Values estimated by a neural network for possibly hypothetical materials (not first-principles results).

Calculations on Zn2Fe7 in P-3m1 with ML-r²SCAN yield a R at λ = 633 nm of 57.5 %.
With ML-r²SCAN, we obtain for BiPd6V in P4/mmm a maximum plasma energy ħω_p of 3.23 eV.
Calculations on InGeSe in R-3m with ML-r²SCAN yield a bandgap (r2SCAN, SOC not included) of 0.43 eV.
With ML-r2SCAN+rVV10, we obtain for PdSr2Te in Cmcm a hydrostatic bulk modulus of 37 GPa.
Calculations on MnRb2SbIO8 in Pm with ML-r²SCAN yield an average volume per atom of 15.4 Å3/atom.
Calculations on NiCdGe2As5P in P-42m with ML-r2SCAN+rVV10 yield an elastic modulus c12 of 44 GPa.
Calculations on PtNa2S2 in C2 with ML-HSE06 yield a reflectivity below the band gap of 0.157.
Calculations on Ga2Ni4Y2Sr in C2/m with ML-r²SCAN yield a maximum plasma energy ħω_p of 4.40 eV.